Machine-learning estimates, not calculations

Fm-3m Th(110) on R-3m Sr2NI(10-14) by estimated r²SCAN+rVV10 (remark: this method failed a lab check: work of separation) => work of separation 1.11 J/m²